Rough figures, taken from calculations and perturbed at random

Calculations on Au_int in the +1 charge state in silicon with approximate r2SCAN yield a hopping barrier for long-range diffusion (in all three dimensions) of 0.11 eV.
Calculations on P substituting for Si immediately neighbouring one P atom in place of a host Ge atom in zinc-blende SiGe (space group F-43m) (an ordered alloy) with approximate HSE06 (remark: P_Ge–P_Si can rearrange into a lower defect; P_Si(+1) can rearrange into a lower defect) yield a defect-pair binding energy for P_Ge(+1) + P_Si(+1) + 2 e⁻ → P_Ge–P_Si(0) of 0.75 eV.
With approximate HSE06, we obtain for the O vacancy as a nearest neighbour of the Mg vacancy in periclase (MgO) a binding energy (Fermi level at the conduction band's bottom) of -0.15 eV.
With approximate HSE06, we obtain for Si on As's site next to Si on As's site in zinc-blende BAs a defect-pair binding energy for Si_As(-1) + Si_As(-1) → Si_As–Si_As(-2) of -0.59 eV.
Calculations on Br on interstitial sites [-1] in bixbyite Sc2O3 with approximate HSE06 (remark: In r2SCAN a form with the displaced host atom further from the guest, or the host further rearranged, lies up to 1.2 eV below the lowest compact form) yield a kinetic barrier to long-range diffusion (in all three dimensions) of 1.43 eV.
With approximate HSE06, we obtain for Ga occupying one Si site directly beside one Ge atom in place of a host Si atom in 4H-SiC (space group P63mc) a binding energy of the complex formed via Ga_Si(-1) + Ge_Si(0) → Ga_Si–Ge_Si(-1) of 0.14 eV.
Calculations on a H_i interstitial beside a V_S vacancy in molybdenite (MoS2) (space group P63/mmc) with approximate HSE06 yield a binding energy for all-neutral constituents of 1.93 eV.
Calculations on O migration by the interstitial mechanism in BN (space group P63/mmc) (hexagonal, charge 0) with approximate r2SCAN yield an activation energy for migration (within the (0 0 1) plane) of 0.58 eV.
With approximate HSE06, we obtain for N on O's site next to interstitial H in cubic Y2O3 a binding energy (positive if they attract) (Fermi level at mid-gap) of 1.97 eV.
With approximate HSE06, we obtain for the 0 state of mobile interstitial Ni in HfO2 (space group P21/c) (monoclinic) a migration barrier (within the (1 0 0) plane) of 1.7 eV.
With approximate HSE06, we obtain for a single Cl atom replacing O in the first coordination shell of a single Si atom replacing Zr in monoclinic ZrO2 (remark: Cl_O–Si_Zr(+5) can rearrange into a lower defect; Cl_O–Si_Zr(+5) may not be converged; the host may rearrange around Cl_O–Si_Zr(+5); the host may rearrange around Cl_O(+3)) a binding energy (positive if they attract) (Cl_O(+3) + Si_Zr(+1) + h⁺ → Cl_O–Si_Zr(+5)) of 0.95 eV.
With approximate HSE06, we obtain for the F_N-Sc_Ga complex in hexagonal GaN a binding energy for all-neutral constituents of 0.36 eV.
With approximate HSE06, we obtain for the first-neighbour pair formed by a vacancy on the Ca sublattice and a vacant Ca site in fluorite CaF2 (remark: v_Ca–v_Ca(-3) may not be converged; v_Ca–v_Ca(-4) may not be converged) a location of ε(-3/-4) above the valence band edge of 3.57 eV.
Calculations on Be migration by the vacancy mechanism in ZnS (space group F-43m) (zinc-blende, on Zn's site, paired with a vacancy of Zn, charge -2) with approximate HSE06 yield an activation energy for migration (in all three dimensions) of 1.58 eV.
Calculations on Ca atom at an interstitial site in the +2 charge state in anatase TiO2 with approximate r2SCAN yield a rate-limiting migration barrier (in all three dimensions) of 0.47 eV.
Calculations on Fe(i), q = +1 in WS2 (bulk 2H, unpaired electrons: 3) with approximate HSE06 yield a rate-limiting migration barrier (within the (0 0 1) plane) of 0.4 eV.
With approximate HSE06, we obtain for a Mg_Hf substitution paired with W substituting for Hf in HfZrO4 (space group Pc) (an ordered alloy) a fixed-charge binding energy for Mg_Hf(-2) + W_Hf(-1) → Mg_Hf–W_Hf(-3) of 0.02 eV.
Calculations on the nearest-neighbour pair of the Ca-on-Ga substitution and a single Ga vacancy in monoclinic Ga2O3 with approximate HSE06 (remark: Ca_Ga–v_Ga(0) can rearrange into a lower defect; Ca_Ga–v_Ga can rearrange into a lower defect; v_Ga can rearrange into a lower defect) yield a neutral-state association energy of 2.33 eV.
Calculations on the nearest-neighbour pair of substitutional Ga on the Al site and the O monovacancy in θ-Al2O3 with approximate HSE06 yield a thermodynamic -1/-2 level above the valence band of 6.54 eV.
With approximate HSE06, we obtain for Li on Zn's site next to Sn on Ga's site in InGaZnO4 (space group P2/m) (an ordered alloy) a binding energy, neutral complex from neutral partners of 3.07 eV.
Calculations on In on Ga's site next to a vacancy of Ga in zinc-blende GaAs (space group F-43m) with approximate HSE06 (remark: In_Ga–v_Ga can rearrange into a lower defect; v_Ga can rearrange into a lower defect) yield a binding energy for In_Ga(0) + v_Ga(-3) → In_Ga–v_Ga(-3) of 0.53 eV.
Calculations on a nearest-neighbor pair of phosphorus on the silicon site and nitrogen in place of one oxygen atom in zircon, ZrSiO4 with approximate HSE06 (remark: N_O–P_Si(+6) may not be converged; N_O–P_Si(+5) may not be converged; the host may rearrange around N_O–P_Si(+5)) yield an energy of the +6/+5 transition above the valence band top of 0.48 eV.
With approximate HSE06, we obtain for a vacancy of Be next to a vacancy of O in wurtzite BeO a defect-pair binding energy for v_Be(0) + v_O(+2) → v_Be–v_O(+2) of 1.18 eV.
With approximate r2SCAN, we obtain for the +2 state of Ti interstitial in zinc-blende InP (unpaired electrons: 2) a migration barrier (in all three dimensions) of 1.14 eV.